{"formula": "Zr3SiGeO10", "sg": "P4/mnc", "xc": "ML-r2SCAN meta-GGA", "electronic part of the relative permittivity at the r²SCAN level": 4.39}
{"formula": "β-Al1.5In0.5O3/β-Al1.5Ga0.5O3 on β-Al0.5Ga1.5O3(−201)", "xc": "an ML model of a dielectric-dependent hybrid + spin-orbit coupling", "remark": "this method failed a lab check", "conduction-band offset (second layer minus the first layer) [eV]": 0.28}
{"formula": "Y6Pt5Ag intermetallic", "sg": "P2_1", "xc": "ML-r2SCAN meta-GGA", "bulk modulus K [GPa]": 102}
{"formula": "manganese", "sg": "P4_132", "case": "isolated Mo solute atom", "xc": "ML-r2SCAN meta-GGA", "solution energy referenced to the solute's elemental chemical potential [eV]": 0.25}
{"formula": "AuIn2(111)/1L Bi2Se3", "xc": "ML-r²SCAN+rVV10", "ideal work of separation (unrelaxed) [J/m^2]": 0.50}
{"formula": "Fe(110)/1L α-In2Se3 (tetrahedral In down)", "xc": "ML-r²SCAN+rVV10 with HSE06 band edges", "remark": "this method failed a lab check", "n-type Schottky barrier [eV]": 0.36}
{"formula": "junction between In0.75Al0.1875Ga0.0625As and CdMgSe (Cd fraction 0.125), coherently strained to (110)-oriented InAs0.9375Sb0.0625", "xc": "ML-HSE06 + spin-orbit coupling", "remark": "this method failed a lab check", "conduction-band offset (second layer minus the first layer) [eV]": 0.89}
{"formula": "AlScO3", "sg": "Ibca", "case": "Al on Sc's site", "xc": "ML-r²SCAN with HSE06 band edges", "remark": "further charges may be stable", "ε(0/-1) − Ev [eV]": 5.85}
{"formula": "amorphous Ti0.9Hf0.1O2 on monolayer WS2", "xc": "ML-r²SCAN with hybrid band edges", "remark": "a learned potential made the glass; this method failed a lab check", "conduction band discontinuity (insulator relative to the semiconductor) [eV]": 0.08}
{"formula": "KNaLa2V2O8", "sg": "P4mm", "xc": "ML-r²SCAN and PBEsol+U", "static dielectric constant κ": 24.4}
{"formula": "indium palladium phosphide In2Pd6P", "sg": "Immm", "case": "(211) surface", "xc": "ML-r2SCAN meta-GGA", "WF [eV]": 4.68}
{"formula": "Cu(111) bonded to α-cristobalite-structured SiO2(001)", "xc": "ML-r²SCAN+rVV10 with HSE06 band edges", "n-type Schottky barrier [eV]": 3.45}
{"formula": "Ag2BeGeSe2S2(100)", "sg": "Fmm2", "case": "from the bulk band edges", "xc": "ML-HSE06 hybrid DFT", "IP [eV]": 6.07}
{"formula": "Sc9Al6In6Cu2Si", "sg": "Cmmm", "xc": "ML-r2SCAN meta-GGA", "predicted electronic band gap [eV]": 0.00}
{"formula": "SrEu2Ti6Ag3S12", "sg": "I-42m", "xc": "ML-r2SCAN meta-GGA", "electrical resistivity at 300 K [uOhm cm]": 149}
{"formula": "PdSc32Se32S15(11-1)", "sg": "Cm", "xc": "ML-r2SCAN meta-GGA", "IP [eV]": 5.51}